Surrogate-model predictions

* CuAu(101) on NiGe(210) (MnP structure): ML-predicted r²SCAN+rVV10 (remark: this method has passed no lab check, and failed one on pairs that react) work of interfacial separation per unit area 2.21 J m⁻²